Properties predicted by machine learning

InAlAs₂(001)–Ti₃Pt₅ interface by ML-r2SCAN with HSE06 band edges (remark: this method failed a lab check) => barrier height ΦBn 0.57 eV
trigonal Ca₃NiO₁₈Zr₈ [P3m1, no. 156] by ML-r2SCAN+U => hole mass 6.4 m_e
ZnO/Al0.9375Ga0.0625N on GaN(10−10) by ML-HSE06+SOC (remark: this method failed a lab check) => valence-band edge of the first layer above that of the second layer 0.62 eV
triclinic Al₂NiO₅ [P-1, no. 2], v_Al center by ML-HSE06 hybrid DFT (remark: further charges may be stable) => (0/-) level relative to the valence band maximum 1.30 eV
amorphous 76.5TiO₂·23.5La₂O₃ by ML-r2SCAN meta-GGA (remark: a learned potential made the glass) => static dielectric constant ε0 26.4
orthorhombic BaI₄Li₂ (011) [Cccm, no. 66] by ML-r2SCAN meta-GGA => surface energy per unit area 0.16 J/m2
trigonal AsGaS₃ [P3₁21, no. 152], temperature: 300 by ML-r2SCAN+rVV10 => mean κ_lat at 300 K with no phonon–isotope scattering (r2SCAN phonon BTE) 1.92 W m⁻¹ K⁻¹
tetragonal Mn₂O₆Ru (110) [P4₂/mnm, no. 136] by ML-r2SCAN meta-GGA => surface energy per unit area 1.11 J/m2
GaAs₁₋ₓSbₓ (x = 0.3125)/InₓAl₁₋ₓP (x = 0.75), coherently strained to (001)-oriented InP by ML-HSE06+SOC (remark: this method failed a lab check) => conduction-band edge of the second layer above that of the first layer 0.32 eV
CuHgPSe2S2 [P21], N on S's site, in the growth that favours it most by ML-r2SCAN+rVV10 with HSE06 band edges (remark: further charges may be stable) => E_form (EF at midgap) 2.35 eV
K0.5Na0.5NbO3/Ba0.5Sr0.5HfO3 on LaAlO3(001) by an ML model of a dielectric-dependent hybrid+SOC (remark: this method failed a lab check) => conduction-band edge of the second layer above that of the first layer 2.50 eV
ML MoTe₂ supported on Mo(110) by ML-r2SCAN+rVV10 => unrelaxed work of separation W_sep 1.59 J/m2